# A fitted model's guesses for known or invented materials (not calculations)

formula	space group	theory	result
orthorhombic H2O3RbSeTa	Pbca, orthorhombic	ML-r2SCAN with spin–orbit coupling	spin-splitting coefficient α for conduction electrons 0.0000 eV Å
tetragonal Ba2Pt4SiSn3	P4/nmm, tetragonal	ML-r2SCAN	absorptive part of the interband relative permittivity at 1.5 eV 21.2
CaLa4Co2	P63mc	ML-r2SCAN	product of resistivity and electron mean free path along the most favourable axis 28.4 ×10⁻¹⁶ Ω m²
KRb2NaCr2O8	P21/m	ML-r2SCAN	ρ_calc 3.25 g/cm³
monoclinic CoFeO4Zn	Cm, monoclinic	ML-r2SCAN+U	bulk modulus (K) 184 GPa
monoclinic GePtTi2	P21/m, monoclinic	ML-r2SCAN	elastic stiffness constant C13 115 GPa
rhombohedral AuMg13Rh3VY	R-3m, rhombohedral	ML-r2SCAN	predicted band gap with SOC 0.00 eV
rhombohedral CrRh4	R-3m, rhombohedral	ML-r2SCAN	absorptive part of the interband relative permittivity at 1.5 eV 49.5